Estimated by a model fitted to DFT

Formula & Space group & Case & Theory & Eb (energy released on pairing) for EF at the CBM [eV] \\
\hline
C & Fd3̄m, No. 227 & Sb–Si defect pair (Sb_C–Si_C) & ML-predicted HSE06 & -2.01 \\